| Compound | Space group | System | Functional | Remark | Result |
|---|---|---|---|---|---|
| Sc2Ti2AlInGe4 | P4/mbm, #127 | - | ML-r2SCAN | - | estimated electronic band gap 0.0 eV |
| ZrPS | P4/nmm | (101) surface | ML-r2SCAN+rVV10 | - | electron work function 4.7 eV |
| SrCu4Os4O13 | P4/mmm, #123 | - | ML-r2SCAN+U | - | modulus of elasticity in shear 85 GPa |
| amorphous Sb13As8Mg15Se64 | - | - | ML-r2SCAN | a learned potential made the glass | static dielectric constant 16 |